Machine-learning estimates, not calculations

## Cmcm ZrSi2(001) on Pm-3m PaIr3(100)
ML-predicted r²SCAN+rVV10 results
work per unit area to separate the interface into two free surfaces: 4.77 J m⁻²

## cubic ZnSe(110) covered by cubic Ta<sub>3</sub>Al<sub>2</sub>C(110)
ML-predicted r²SCAN+rVV10 results
remark: this method failed a lab check: work of separation
work per unit area to separate the interface into two free surfaces: 1.75 J m⁻²